According to ML-r²SCAN+rVV10, amorphous Si47Fe32Ti21 oxide (remark: a learned potential made the glass) has a mass per unit volume of 3.16 g cm⁻³. According to ML-r2SCAN meta-GGA, amorphous Fe55Si32W13 (remark: a learned potential made the glass) has a mass per unit volume of 8.53 g cm⁻³. According to ML-r²SCAN+rVV10, amorphous Mo89Zr11 oxide (remark: a learned potential made the glass) has a mass per unit volume of 4.64 g cm⁻³. According to ML-r²SCAN+rVV10, amorphous As0.4Te0.29Ta0.16Ga0.15 (remark: a learned potential made the glass) has a mass per unit volume of 6.41 g cm⁻³. At the ML-r²SCAN+rVV10 level, melt-quenched amorphous Nb0.51Al0.38Mg0.11O1.955 (remark: a learned potential made the glass) shows a mass per unit volume of 4.07 g cm⁻³. At the ML-r²SCAN+rVV10 level, amorphous Ca89Ge11 oxide (remark: a learned potential made the glass) shows a mass per unit volume of 3.18 g cm⁻³. According to ML-r²SCAN+rVV10, amorphous Al42Si35Zr23 oxynitride with 52% N (remark: a learned potential made the glass) has a mass per unit volume of 3.72 g cm⁻³. At the ML-r²SCAN+rVV10 level, amorphous Ga0.46Ti0.29Ca0.25O1.52 (remark: a learned potential made the glass) shows a mass per unit volume of 4.15 g cm⁻³. According to ML-r²SCAN+rVV10, amorphous Zn42Ti32In26 oxide (remark: a learned potential made the glass) has a mass per unit volume of 5.46 g cm⁻³. At the ML-r²SCAN+rVV10 level, amorphous boron silicon oxynitride (B0.82Si0.18O0.636N0.636) (remark: a learned potential made the glass) shows a mass per unit volume of 2.14 g cm⁻³. At the ML-r²SCAN+rVV10 level, amorphous Sb0.45Se0.33Ge0.22 (remark: a learned potential made the glass) shows a mass per unit volume of 5.45 g cm⁻³. According to ML-r2SCAN meta-GGA, amorphous Fe0.85B0.08Ga0.07 (remark: a learned potential made the glass) has a mass per unit volume of 7.54 g cm⁻³. At the ML-r²SCAN+rVV10 level, amorphous Ge36As16Sb7Se41 (remark: a learned potential made the glass) shows a mass per unit volume of 4.84 g cm⁻³. At the ML-r²SCAN+rVV10 level, amorphous Ti0.65Si0.31Na0.04O1.94 (remark: a learned potential made the glass) shows a mass per unit volume of 3.23 g cm⁻³. At the ML-r²SCAN+rVV10 level, amorphous Te0.45Ge0.3Se0.16Si0.09 (remark: a learned potential made the glass) shows a mass per unit volume of 4.89 g cm⁻³. According to ML-r²SCAN+rVV10, amorphous Ag16Ge22Sb20Se42 (remark: a learned potential made the glass) has a mass per unit volume of 5.73 g cm⁻³. According to ML-r2SCAN meta-GGA, amorphous Al0.67Co0.2B0.13 (remark: a learned potential made the glass) has a mass per unit volume of 4.01 g cm⁻³. According to ML-r²SCAN+rVV10, amorphous Si51Ti35Y8B6 oxide (remark: a learned potential made the glass) has a mass per unit volume of 2.94 g cm⁻³. At the ML-r²SCAN+rVV10 level, amorphous S0.81Sb0.08Se0.06Ge0.05 (remark: a learned potential made the glass) shows a mass per unit volume of 2.63 g cm⁻³. According to ML-r²SCAN+rVV10, amorphous Si90Al10 oxynitride with 29% N (remark: a learned potential made the glass) has a mass per unit volume of 2.58 g cm⁻³. At the ML-r²SCAN+rVV10 level, amorphous Se0.47Te0.37Ge0.16 (remark: a learned potential made the glass) shows a mass per unit volume of 4.83 g cm⁻³. At the ML-r²SCAN+rVV10 level, amorphous W0.54Te0.28Sb0.12Zr0.06 (remark: a learned potential made the glass) shows a mass per unit volume of 11.45 g cm⁻³. According to ML-r²SCAN+rVV10, amorphous Ge32Se43Te25 (remark: a learned potential made the glass) has a mass per unit volume of 4.66 g cm⁻³. At the ML-r²SCAN+rVV10 level, amorphous aluminum hafnium silicon oxynitride (Al0.52Hf0.32Si0.16O0.834N0.604) (remark: a learned potential made the glass) shows a mass per unit volume of 5.67 g cm⁻³.